Machine-learning estimates, not calculations

* R3̄c AlF₃ (011̄2)/R3̄m B (011̄2) interface: surrogate r2SCAN+rVV10 separation work 1.9 J/m2